ML-DFT (r2SCAN) gives Vac(B)^0 in B4Ru (Cm) (B-rich limit) a defect formation energy of 0.92 eV. ML-DFT (r2SCAN) gives Vac(O)^0 in Ge3Sn2O10 (Cmm2) (O-rich limit) a defect formation energy of 4.18 eV.